the Pd₂Ge/GaSb(100) contact was studied in ML-r2SCAN meta-GGA, where its interface energy equals 0.53 J m-2.

Mn5 O12 Si3 (C2/c) was studied in ML-r2SCAN meta-GGA, where its ion-clamped dielectric constant (r²SCAN) equals 3.97.

Ba5 Sb6 Sn2 (Pbam) was studied in ML-r2SCAN+rVV10, where its ΔE_f equals -1.00 eV atom⁻¹.

Dy2 Ga1 Pd2 (C2/c) was studied in ML-r2SCAN meta-GGA, where its electron-phonon resistivity at 300 K equals 61 uOhm cm.

Within ML-r2SCAN with HSE06 band edges, a Co-on-Ta substitution in Ta₂O₅ (tantala) (C2/c) (remark: further charges may be stable) is found to have an ε(0/-) − E_v of 1.20 eV.

As4 Ba3 Cr1 Sr2 (P-4m2) was studied in ML-r2SCAN meta-GGA, where its plasma energy equals 1.11 eV.

ordered Hg₀.₇₅Zn₀.₂₅S (Pmn2₁) was studied in ML-r2SCAN+rVV10, where its shear modulus μ equals 16.8 GPa.

1L PdS₂ in contact with RhTe₂ was studied in ML-r2SCAN+rVV10 with HSE06 band edges (remark: this method failed a lab check), where its n-type Schottky barrier equals 0.96 eV.

A Mo-on-As substitution in As1 F1 Sr1 Zn1 (P4/nmm) (at the allowed chemical potentials that minimize its formation energy) was studied in ML-r2SCAN with HSE06 band edges (remark: further charges may be stable), where its defect formation energy at mid-gap equals 2.56 eV.

amorphous Zn69Na19In12 oxide was studied in ML-r2SCAN+rVV10 (remark: a learned potential made the glass), where its per-atom formation energy equals -1.60 eV atom⁻¹.

a (210)-oriented Cd1 Na2 O6 Si2 surface (Pmn2₁) (from the bulk band edges) was studied in ML-r2SCAN meta-GGA, where its VBM depth below vacuum equals 6.58 eV.

N4 Sc3 Zr1 (Cmmm) was studied in ML-GGA-PBEsol, where its electron-phonon resistivity at 300 K equals 10.1 uOhm cm.

melt-quenched amorphous Zr-O-N (N/(N+O) = 0.31) was studied in ML-r2SCAN meta-GGA (remark: a learned potential made the glass), where its static relative permittivity ε_r equals 28.1.

Within ML-HSE06 hybrid DFT, Al3 B2 Se15 Tl5 (R-3m) is found to have an estimated E_g of 1.05 eV.

the junction between CaZrO₃ and La₀.₅Y₀.₅Al₀.₇₅Lu₀.₂₅O₃ on KNbO₃(001) was studied in an ML model of a dielectric-dependent hybrid with spin–orbit coupling (remark: this method failed a lab check), where its valence band offset E_v(CaZrO₃) − E_v(La₀.₅Y₀.₅Al₀.₇₅Lu₀.₂₅O₃) equals -0.64 eV.

Au1 Mg1 (Pm-3m) was studied in ML-r2SCAN meta-GGA, where its compression modulus equals 90 GPa.

Within ML-r2SCAN meta-GGA, Ni solute in Ta at 600 K is found to have a free energy of grain boundary segregation of -1.31 eV.

Within ML-r2SCAN meta-GGA, CaSO₃ (calcium sulfite) (P6₃) is found to have a total (electronic + ionic) dielectric constant of 8.7.

Cd solute in Al at 900 K was studied in ML-r2SCAN meta-GGA, where its free energy of grain boundary segregation equals -0.37 eV.

Within ML-r2SCAN meta-GGA, SrBAlTe4 (I222) is found to have an estimated E_g of 1.14 eV.

Within ML-r2SCAN+rVV10 with HSE06 band edges, monolayer HfSe2 on Re(0001) (remark: this method failed a lab check) is found to have an n-type Schottky barrier of 0.21 eV.

A neutral vacant O site in O10 Sn1 Zr4 (P-42₁m) (O-rich) was studied in ML-r2SCAN meta-GGA, where its formation energy equals 3.92 eV.

the PtSn/Ga₂AsSb(001) contact was studied in ML-r2SCAN meta-GGA, where its interface energy equals 0.60 J m-2.

a film of TiN(001) on Si₂N₂O(110) was studied in ML-r2SCAN+rVV10 (remark: this method failed a lab check), where its work of separation equals 1.57 J m-2.